Estimated by a model fitted to DFT

ML-estimated r2SCAN+rVV10 run on tetragonal MnGa(001) on top of PbFCl-type LaSF(001) (remark: this method failed a lab check: work of separation) finished: work of separation = 1.9 J/m²
ML-estimated r2SCAN+rVV10 run on orthorhombic CoGe2(110) on top of cubic NaBr(110) (remark: this method failed a lab check: work of separation) finished: work of separation = 0.7 J/m²
ML-estimated r2SCAN+rVV10 run on cubic TiW(100) [bcc (100)] on top of oP10-CrB4(100) finished: work of separation = 5.9 J/m²
ML-estimated r2SCAN+rVV10 run on orthorhombic ScAlN2(100) [wurtzite (11-20)] on top of trigonal Ho2O2Se(01-11) finished: work of separation = 1.8 J/m²
ML-estimated r2SCAN+rVV10 run on I4/m Ti4O5(100) on P63/mmc WB2(0001) finished: work of separation = 3.7 J/m²
ML-estimated r2SCAN+rVV10 run on Fe(110) on Bi2O3(−101) (bismite structure) (remark: this method failed a lab check: a work of adhesion's change between two substrates) finished: work of separation = 1.7 J/m²
ML-estimated r2SCAN+rVV10 run on I4/mcm Hf2Si(211) on R-3m RbLaSe2(10-14) (remark: this method failed a lab check: work of separation) finished: work of separation = 1.1 J/m²
ML-estimated r2SCAN+rVV10 run on C15 LuIr2(100) on top of tetragonal BiOBr(001) (remark: this method failed a lab check: work of separation) finished: work of separation = 0.7 J/m²
ML-estimated r2SCAN+rVV10 run on orthorhombic CoB(001) on top of hexagonal Cd(0001) finished: work of separation = 2.4 J/m²
ML-estimated r2SCAN+rVV10 run on orthorhombic Ba2PdF6(100) on top of cubic GeTe(100) finished: work of separation = 0.6 J/m²
ML-estimated r2SCAN+rVV10 run on rhombohedral As(0001) on top of cubic NaF(100) (remark: this method failed a lab check: work of separation) finished: work of separation = 0.2 J/m²
ML-estimated r2SCAN+rVV10 run on trigonal Ta2C(01-11) on top of trigonal Ti2O(01-11) finished: work of separation = 4.6 J/m²
ML-estimated r2SCAN+rVV10 run on Al2SiO5(001) (andalusite type) with a Pd(001) overlayer (remark: this method failed a lab check: a work of adhesion's change between two substrates) finished: work of separation = 1 J/m²
ML-estimated r2SCAN+rVV10 run on P63/mmc Ho(10-10) on Im-3m V(110) finished: work of separation = 3.3 J/m²
ML-estimated r2SCAN+rVV10 run on Pm-3m SmRh(100) on I4/mmm TiAl3(101) finished: work of separation = 4.5 J/m²
ML-estimated r2SCAN+rVV10 run on 4H-CdBr2(0001) on top of hexagonal K3As(0001) finished: work of separation = 0.3 J/m²
ML-estimated r2SCAN+rVV10 run on cubic HoTl(100) on top of half-Heusler YNiSb(110) (remark: this method failed a lab check: work of separation) finished: work of separation = 2.3 J/m²
ML-estimated r2SCAN+rVV10 run on rutile RuO2(110) on top of cubic AgCl(100) (remark: this method failed a lab check: work of separation) finished: work of separation = 0.8 J/m²
ML-estimated r2SCAN+rVV10 run on cubic LaSn3(111) on top of trigonal La2O3(0001) (remark: this method failed a lab check: work of separation) finished: work of separation = 0.9 J/m²
ML-estimated r2SCAN+rVV10 run on Pm-3m TbMg(100) on Fd-3m HfMo2(111) finished: work of separation = 3.5 J/m²
ML-estimated r2SCAN+rVV10 run on hexagonal WC(10-10) on top of cubic GaSb(100) (remark: this method failed a lab check: work of separation) finished: work of separation = 1.7 J/m²
ML-estimated r2SCAN+rVV10 run on Fm-3m Co2MnAl(100) on Cmcm TiSi2(010) finished: work of separation = 4.1 J/m²
ML-estimated r2SCAN+rVV10 run on rhombohedral CsICl2(01-12) on top of SnSe(100) [Pnma] finished: work of separation = 0.2 J/m²
ML-estimated r2SCAN+rVV10 run on P6/mmm BaAg5(10-10) on Pnma GeSe(100) (remark: this method failed a lab check: work of separation) finished: work of separation = 1 J/m²
ML-estimated r2SCAN+rVV10 run on fcc Co(110) on top of oP10-CrB4(100) finished: work of separation = 4.9 J/m²
ML-estimated r2SCAN+rVV10 run on β′-NbRu(101) on top of cubic HfN(100) finished: work of separation = 3.1 J/m²
ML-estimated r2SCAN+rVV10 run on HfO2(001) [Pbca] on top of tetragonal K2PdCl4(001) finished: work of separation = 0.3 J/m²
ML-estimated r2SCAN+rVV10 run on tetragonal MoO2(101) on top of tetragonal CuAlSe2(103) (remark: this method failed a lab check: work of separation) finished: work of separation = 1.6 J/m²
ML-estimated r2SCAN+rVV10 run on TiO2(001) (brookite structure) with a CoAl(110) overlayer (remark: this method failed a lab check: a work of adhesion's change between two substrates) finished: work of separation = 1.5 J/m²
ML-estimated r2SCAN+rVV10 run on cubic RbI(110) on top of cubic CdTe(110) finished: work of separation = 0.2 J/m²
ML-estimated r2SCAN+rVV10 run on rock-salt PaAs(100) on top of sulvanite-type Cu3VSe4(100) (remark: this method failed a lab check: work of separation) finished: work of separation = 1.1 J/m²
ML-estimated r2SCAN+rVV10 run on orthorhombic IrSi(010) on top of hexagonal AlN(0001)A (remark: this method failed a lab check: work of separation) finished: work of separation = 3 J/m²